Within ML-r2SCAN+rVV10, Sc₄GeSbSe₂ (space group P2/m) is found to have a smallest eigenvalue of the unscreened plasma frequency tensor of 3.46 eV.
Within ML-r2SCAN, Al₅Ga₂Sn₄ (space group P2/m) is found to have a smallest eigenvalue of the unscreened plasma frequency tensor of 6.66 eV.